Estimates, from a fitted model

Columns: ML-estimated formation enthalpy per atom [eV per atom]; ML-estimated Debye temperature θ_D [K]; ML-estimated thermal conductivity [W/(m K)]; ML-estimated bulk modulus [GPa]; ML-estimated shear modulus [GPa]
GaBrO [P21/c] -1.7, 223, 4.0, 26, 16.8
Ru1 Sb3 -0.23, 269, 4.7, 100, 58
monoclinic Cl5 Y2 [P2$_1$/m, #11] -2.5, 224, 1.5, 27, 12.7
Eu1 Ge2 -0.62, 237, 8, 54, 28.4
Mo1 N6 Ti2 -0.78, 602, 14, 170, 93
Br1 Cs1 F2 O2 -1.2, 155, 0.61, 13, 6.6
Fe1 Mo1 0.02, 427, 17, 250, 97
Te0.5Ir0.67Se1.5 -0.36, 238, 2.9, 90, 46.1
CsAuCl4 -1.1, 111, 0.69, 12, 4.86
Si2SnN4 -0.78, 627, 14, 180, 91
Ga1 La2 N3 -1.3, 386, 3.3, 130, 62
Co2 H1 O5 P1 -1.8, 429, 3.4, 80, 35.8
Co0.8Te1.77Rh0.2 -0.28, 260, 8, 90, 41.0
CsPF4 -2.9, 149, 1.0, 9, 4.85
RbCd3I7 -0.9, 107, 0.35, 13, 6.5
Pt1 Ru3 -0.02, 452, 73, 300, 164